Within ML-r²SCAN+rVV10, Ru(0001) on LiF(001) (rock salt structure) (remark: this method failed a lab check) is found to have a work of separation (WoS) of 0.4 J m⁻².

Sb and Pb on each other's sites in Pb₂InSbTe₄ in R3̄m (charge: 0) was studied in ML-DFT (r2SCAN), where its close anti-site pair energy equals 0.0 eV.

the PbZrₓGe₁₋ₓO₃ (x = 0.25)/BaSnₓTi₁₋ₓO₃ (x = 0.25) interface (substrate: SrTiO₃(001)) was studied in an ML model of a dielectric-dependent hybrid with spin–orbit coupling (remark: this method failed a lab check), where its barrier height for electrons going from PbZr₀.₂₅Ge₀.₇₅O₃ to BaSn₀.₂₅Ti₀.₇₅O₃ equals -0.4 eV.

a-Te₀.₃₇Se₀.₃Ge₀.₂₃Zn₀.₁ was studied in ML-DFT (r2SCAN) (remark: a learned potential made the glass), where its static dielectric constant equals 17.

Within ML-DFT (r2SCAN), Ba2PdZn3 in R-3m is found to have an elastic shear modulus of 13 GPa.

Within ML-DFT (r2SCAN), In₅Au₄Si₄ in I4/m is found to have a ΔE_f of 0.0 eV per atom.

Within ML-r²SCAN+rVV10, a film of P6₃mc GaN (0001)A on P4/nmm BaHBr (001) (remark: this method failed a lab check) is found to have a work of interfacial separation of 1.0 J m⁻².

Li₄La₃Sn₄ in Immm was studied in ML-DFT (r2SCAN), where its electrical resistivity at 300 K equals 56 uOhm cm.

Sr₂BiGaS₅ in Cmc2₁ was studied in ML-DFT (r2SCAN), where its elastic shear modulus equals 25 GPa.

Within ML-DFT (r2SCAN), NiGe on H-terminated diamond(111) is found to have an interface energy per unit area of 0.4 J m⁻².

monolayer InSe on Ir(110) was studied in ML-r²SCAN+rVV10, where its ideal work of separation (unrelaxed) equals 2.1 J m⁻².

Within an ML model of a learned potential, amorphous Si60Al29Ti11 oxynitride with 18% N is found to have a density (d) of 2.6 g/cm3.

Within ML-hybrid DFT (HSE06), a-As₀.₃Se₀.₂₆Sb₀.₂₂Te₀.₂₂ (remark: a learned potential made the glass) is found to have an estimated electronic gap not counting tail states of 1.6 eV.

HfMn₂Ni₂SnO₁₀ in P4₂nm was studied in ML-r²SCAN+U, where its effective mass of electrons equals 1.2 m0.

a-Zn₀.₄₈Sn₀.₄₄Ga₀.₀₈O₁.₄₈ was studied in ML-r²SCAN+rVV10 (remark: a learned potential made the glass), where its energy of formation equals -1.7 eV per atom.

crystalline Be3NbN4 on amorphous Al2O3 with 4.5 O/nm² between them was studied in ML-DFT (r2SCAN) (remark: a learned potential made the glass), where its work of separation W_sep without relaxation equals 3.2 J m⁻².

β-Al1.5In0.5O3/β-Al0.75In0.5Ga0.75O3 on β-Al1.25In0.25Ga0.5O3(−201) was studied in an ML model of a dielectric-dependent hybrid with spin–orbit coupling (remark: this method failed a lab check), where its barrier height for holes going from β-Al₁.₅In₀.₅O₃ to β-Al₀.₇₅In₀.₅Ga₀.₇₅O₃ equals -0.4 eV.

Within ML-DFT (r2SCAN), TiCu/In₂AsP (001) is found to have an interface energy per unit area of -0.5 J m⁻².

The (312) surface of Ca3AgZn2Si3 in Cmcm was studied in ML-DFT (r2SCAN), where its E_surf equals 1.0 J m⁻².

Within ML-RPBE, a NaPb₃Te₄(010) slab in Cmmm is found to have a DFT (RPBE) adsorption energy for O* of 1.7 eV.

V₂MoCr in Pmm2 was studied in ML-DFT (r2SCAN), where its elastic shear modulus equals 65 GPa.

Within ML-DFT (r2SCAN), Hf6CSn2 in I4/mmm is found to have an estimated bandgap energy of 0.0 eV.

a film of F4̄3m BN (100) on Fm3̄m ScSb (100) was studied in ML-r²SCAN+rVV10 (remark: this method failed a lab check), where its work of interfacial separation equals 1.7 J m⁻².

Within ML-r²SCAN+rVV10, Ir12H24N3O12Ga in R3 is found to have an effective mass of electrons of 1.3 m0.